Learned estimates of DFT results for known or invented materials

Formula, Space group, System, Theory, Remark, Result
Rb₂TlCl₃, "Immm, orthorhombic", -, ML-r2SCAN+rVV10, -, E_f -1.92 eV/atom
Tl₂Sr(CO₃)₂, "R-3m, rhombohedral", -, ML-DFT-r2SCAN, without LO-TO splitting, top zone-centre optical mode 1413 1/cm
Cu (copper), "Fm-3m, cubic", dilute Mn solute, ML-DFT-r2SCAN, -, solution energy referenced to the solute's elemental chemical potential 0.16 eV
CuNb₂O₆ (copper niobate), "Pbcn, orthorhombic", "oxygen vacancy migration, ion charge: -2, path: the easiest", ML-r2SCAN+U on a learned potential's paths, -, E_mig 0.87 eV
GaP–GaAs heterointerface on a (001) Al₀.₀₆₂₅Ga₀.₉₃₇₅P substrate, -, -, ML-HSE06 + spin-orbit coupling, this method failed a lab check, VBO (GaP − GaAs) -0.72 eV
SrGd₂Ge₃O₁₀, "P-1, triclinic", -, ML-DFT-r2SCAN, -, predicted bandgap 4.08 eV
ordered ZnTe₀.₇₅S₀.₂₅, "P-43m, cubic", -, ML-DFT-HSE06, -, predicted bandgap 2.00 eV
amorphous As19Ge18Se24S39, -, -, an ML model of a learned potential, -, mass density (ρ) 3.24 g/cm³
Y₂Ir₅B₂, "R-3m, rhombohedral", (10-17) slab, ML-DFT-r2SCAN, -, work function 4.12 eV
Pnma HfSi(110) on C2/c Ta2O5(100), -, -, ML-r2SCAN+rVV10 with HSE06 band edges, this method failed a lab check, Schottky barrier Φn 0.49 eV
C18H12Sr6NiS4, P-1, -, ML-r2SCAN+rVV10, -, elastic shear modulus 27.1 GPa
C₄H₁₄Li₂O₁₂P₄, "C2/c, monoclinic", -, ML-r2SCAN+rVV10, -, hole mass 10.5 m₀
Y₂CdIO₆, "R3, rhombohedral", -, ML-DFT-HSE06, -, predicted bandgap 1.83 eV
CdFe₃AgS₆, "P4₂nm, tetragonal", "neutral sulfur vacancy, sulfur-rich environment", ML-DFT-r2SCAN, -, formation enthalpy 2.18 eV
a-Zr₀.₆₇Ca₀.₁₇Si₀.₁₆O₁.₈₃, -, -, ML-r2SCAN+rVV10, a learned potential made the glass, formation energy per atom -3.52 eV/atom
Sc₂HfZrCN₃, "R3m, rhombohedral", -, ML-DFT-r2SCAN, -, predicted bandgap 0.00 eV